Neural-network predictions

Te2 Tl1 V1 (I-42d), Ni(i) center by an ML model of the study of a defect (r²SCAN+rVV10, against HSE06's band edges) (remark: further charges may be stable) => defect formation energy (DFE) with E_F at the center of the band gap, under defect-favoring growth conditions 1.2 eV
Ag2 Ho1 Te4 Y1 (P2/m) by ML-r²SCAN+rVV10 => formation energy -1.1 eV per atom
C9H9Cl2N3O3S (P-1) by ML-r²SCAN+rVV10 and HSE06 => clamped-ion dielectric permittivity ε(∞) 2.9
Cd1 N16 Nb15 (Fmm2) by ML-r²SCAN => estimated bandgap energy 0.0 eV